In0.9375Ga0.0625As0.6875P0.3125/In0.3125Ga0.6875As0.1875Sb0.8125 on InP(001) by ML-HSE06 + spin-orbit coupling → predicted band gap Eg of In₀.₉₃₇₅Ga₀.₀₆₂₅As₀.₆₈₇₅P₀.₃₁₂₅ 0.64 eV
In0.25Ga0.75As0.1875Sb0.8125/In0.4375Al0.5625As0.9375Sb0.0625 on InAs(001) by ML-HSE06 + spin-orbit coupling → predicted band gap Eg of In₀.₂₅Ga₀.₇₅As₀.₁₈₇₅Sb₀.₈₁₂₅ 0.340 eV
In₀.₁₂₅Al₀.₈₇₅As₀.₅₆₂₅P₀.₄₃₇₅/AlSb₀.₈₁₂₅As₀.₁₈₇₅ heterojunction, (001) orientation, at the in-plane lattice constant of InAs by ML-HSE06 + spin-orbit coupling → predicted band gap Eg of In₀.₁₂₅Al₀.₈₇₅As₀.₅₆₂₅P₀.₄₃₇₅ 1.04 eV
Cd₀.₂₅Zn₀.₇₅Te/ZnTe heterojunction, (001) orientation, at the in-plane lattice constant of In₀.₇₅Al₀.₂₅As by ML-HSE06 + spin-orbit coupling → predicted band gap Eg of Zn₀.₇₅Cd₀.₂₅Te 1.68 eV
In₀.₉₃₇₅Ga₀.₀₆₂₅As₀.₅₆₂₅Sb₀.₄₃₇₅/Al₀.₇₅In₀.₂₅As heterojunction, (001) orientation, at the in-plane lattice constant of Al₀.₅₆₂₅Ga₀.₄₃₇₅Sb by ML-HSE06 + spin-orbit coupling → predicted band gap Eg of In₀.₉₃₇₅Ga₀.₀₆₂₅As₀.₅₆₂₅Sb₀.₄₃₇₅ 0.106 eV
Mg₀.₇₅Hg₀.₂₅Se/Al₀.₀₆₂₅In₀.₉₃₇₅P heterojunction, (001) orientation, at the in-plane lattice constant of GaAs by ML-HSE06 + spin-orbit coupling → predicted band gap Eg of Hg₀.₂₅Mg₀.₇₅Se 2.00 eV
AlN/Zn₀.₇₅Mg₀.₂₅O heterojunction, (101̄0) orientation, at the in-plane lattice constant of Mg₀.₃₁₂₅Zn₀.₆₈₇₅O by ML-HSE06 + spin-orbit coupling → predicted band gap Eg of AlN 4.36 eV
GaAs0.875Sb0.125/In0.3125Al0.5Ga0.1875As0.25P0.75 on GaAs(001) by ML-HSE06 + spin-orbit coupling → predicted band gap Eg of GaAs₀.₈₇₅Sb₀.₁₂₅ 1.05 eV
AlSb₀.₂₅As₀.₇₅/Zn₀.₂₅Cd₀.₇₅S₀.₈₁₂₅Se₀.₁₈₇₅ heterojunction, (110) orientation, at the in-plane lattice constant of In₀.₂₅Ga₀.₇₅As by ML-HSE06 + spin-orbit coupling → predicted band gap Eg of AlAs₀.₇₅Sb₀.₂₅ 1.55 eV
ZnSe0.3125Te0.6875/Al0.875Ga0.125As0.3125Sb0.6875 on In0.5625Al0.4375P(001) by ML-HSE06 + spin-orbit coupling → predicted band gap Eg of ZnSe₀.₃₁₂₅Te₀.₆₈₇₅ 1.76 eV
Ga₀.₄₃₇₅In₀.₅₆₂₅As/Al₀.₆₂₅Ga₀.₃₇₅As₀.₅P₀.₅ heterojunction, (110) orientation, at the in-plane lattice constant of MgS₀.₈₇₅Se₀.₁₂₅ by ML-HSE06 + spin-orbit coupling → predicted band gap Eg of In₀.₅₆₂₅Ga₀.₄₃₇₅As 0.66 eV
Al₀.₂₅In₀.₇₅As/Al₀.₇₅In₀.₂₅As heterojunction, (001) orientation, at the in-plane lattice constant of GaSb by ML-HSE06 + spin-orbit coupling → predicted band gap Eg of In₀.₇₅Al₀.₂₅As 0.62 eV
AlSb/InP on GaSb(001) by ML-HSE06 + spin-orbit coupling → predicted band gap Eg of AlSb 1.47 eV
In0.5Ga0.5As/MgS on Zn0.625Cd0.375Se(001) by ML-HSE06 + spin-orbit coupling → predicted band gap Eg of In₀.₅Ga₀.₅As 0.73 eV
Zn₀.₃₇₅Cd₀.₆₂₅S₀.₅₆₂₅Se₀.₄₃₇₅/InP₀.₂₅As₀.₇₅ heterojunction, (001) orientation, at the in-plane lattice constant of InP by ML-HSE06 + spin-orbit coupling → predicted band gap Eg of Zn₀.₃₇₅Cd₀.₆₂₅S₀.₅₆₂₅Se₀.₄₃₇₅ 1.92 eV
Ga₀.₉₃₇₅Al₀.₀₆₂₅N/Al₀.₈₁₂₅In₀.₁₈₇₅N heterojunction, (0001) orientation, at the in-plane lattice constant of AlN by ML-HSE06 + spin-orbit coupling → predicted band gap Eg of Al₀.₀₆₂₅Ga₀.₉₃₇₅N 3.40 eV
InP0.4375Sb0.5625/GaAs0.4375Sb0.5625 on InP(001) by ML-HSE06 + spin-orbit coupling → predicted band gap Eg of InP₀.₄₃₇₅Sb₀.₅₆₂₅ 0.381 eV
Al₀.₈₁₂₅In₀.₁₈₇₅Sb/In₀.₁₈₇₅Al₀.₈₁₂₅As₀.₇₅Sb₀.₂₅ heterojunction, (001) orientation, at the in-plane lattice constant of AlAs by ML-HSE06 + spin-orbit coupling → predicted band gap Eg of In₀.₁₈₇₅Al₀.₈₁₂₅Sb 0.56 eV
ZnSe₀.₆₈₇₅S₀.₃₁₂₅/Al₀.₀₆₂₅Ga₀.₉₃₇₅P₀.₈₇₅Sb₀.₁₂₅ heterojunction, (001) orientation, at the in-plane lattice constant of Hg₀.₀₆₂₅Zn₀.₉₃₇₅Se by ML-HSE06 + spin-orbit coupling → predicted band gap Eg of ZnS₀.₃₁₂₅Se₀.₆₈₇₅ 2.34 eV
ZnS0.3125Te0.6875/GaAs0.5P0.5 on GaAs(001) by ML-HSE06 + spin-orbit coupling → predicted band gap Eg of ZnS₀.₃₁₂₅Te₀.₆₈₇₅ 1.69 eV
Ga₀.₆₂₅In₀.₃₇₅N/Ga₀.₈₁₂₅Al₀.₁₈₇₅N heterojunction, (0001) orientation, at the in-plane lattice constant of Mg₀.₀₆₂₅Zn₀.₉₃₇₅O by ML-HSE06 + spin-orbit coupling → predicted band gap Eg of In₀.₃₇₅Ga₀.₆₂₅N 1.83 eV
Ge0.9375Sn0.0625/Si0.875Sn0.125 on Si(001) by ML-HSE06 + spin-orbit coupling → predicted band gap Eg of Ge₀.₉₃₇₅Sn₀.₀₆₂₅ 0.315 eV
CdTe/Zn₀.₁₈₇₅Mg₀.₈₁₂₅Se₀.₁₂₅Te₀.₈₇₅ heterojunction, (110) orientation, at the in-plane lattice constant of CdTe by ML-HSE06 + spin-orbit coupling → predicted band gap Eg of CdTe 1.28 eV
GaAs/In₀.₂₅Al₀.₇₅As₀.₈₇₅P₀.₁₂₅ heterojunction, (110) orientation, at the in-plane lattice constant of GaAs₀.₄₃₇₅P₀.₅₆₂₅ by ML-HSE06 + spin-orbit coupling → predicted band gap Eg of GaAs 1.40 eV
Ga₀.₇₅Al₀.₂₅P/Ga₀.₄₃₇₅Al₀.₅₆₂₅P heterojunction, (110) orientation, at the in-plane lattice constant of GaP by ML-HSE06 + spin-orbit coupling → predicted band gap Eg of Al₀.₂₅Ga₀.₇₅P 2.24 eV
Ga₀.₁₈₇₅Al₀.₈₁₂₅As/GaSb₀.₅As₀.₅ heterojunction, (110) orientation, at the in-plane lattice constant of InP by ML-HSE06 + spin-orbit coupling → predicted band gap Eg of Al₀.₈₁₂₅Ga₀.₁₈₇₅As 1.63 eV
In0.75Al0.25As/In0.8125Ga0.1875As on In0.75Al0.25As(001) by ML-HSE06 + spin-orbit coupling → predicted band gap Eg of In₀.₇₅Al₀.₂₅As 0.86 eV
Ga₀.₆₈₇₅In₀.₃₁₂₅As/AlP₀.₂₅As₀.₇₅ heterojunction, (001) orientation, at the in-plane lattice constant of AlP by ML-HSE06 + spin-orbit coupling → predicted band gap Eg of In₀.₃₁₂₅Ga₀.₆₈₇₅As 0.91 eV
Ga₀.₃₁₂₅In₀.₆₈₇₅As/InSb₀.₃₇₅P₀.₆₂₅ heterojunction, (001) orientation, at the in-plane lattice constant of InP by ML-HSE06 + spin-orbit coupling → predicted band gap Eg of In₀.₆₈₇₅Ga₀.₃₁₂₅As 0.475 eV
CdSe₀.₆₈₇₅S₀.₃₁₂₅/Al₀.₁₂₅In₀.₈₇₅P heterojunction, (001) orientation, at the in-plane lattice constant of InAs by ML-HSE06 + spin-orbit coupling → predicted band gap Eg of CdS₀.₃₁₂₅Se₀.₆₈₇₅ 1.48 eV
Zn0.3125Cd0.6875Se/InP0.5Sb0.5 on In0.25Al0.75As(001) by ML-HSE06 + spin-orbit coupling → predicted band gap Eg of Zn₀.₃₁₂₅Cd₀.₆₈₇₅Se 1.52 eV
In0.1875Ga0.8125Sb/Al0.625Ga0.375As0.5625Sb0.4375 on InP(001) by ML-HSE06 + spin-orbit coupling → predicted band gap Eg of In₀.₁₈₇₅Ga₀.₈₁₂₅Sb 0.457 eV